Properties predicted by machine learning (not simulated directly):

With ML-HSE06, we obtain for indium-site nickel in AgIn5S8 (space group F-43m) (remark: further charges may be stable) a (0/+1) charge transition level above the VBM of 0.16 eV. Calculations on Cu(111)/In2O3(11−20) (corundum structure) with ML-r2SCAN+rVV10 (remark: this method failed a lab check) yield an ideal work of separation of 1.54 J/m². Calculations on a bilayer of ZrBr with ML-r2SCAN+rVV10 (remark: this method failed a lab check) yield a W_sep of 0.277 J/m². With ML-r2SCAN, we obtain for 27.6Al2O3–50.7SiO2–21.6Y2O3 glass (mol%) (remark: a learned potential made the glass) an estimated band gap including tail states of 4.53 eV.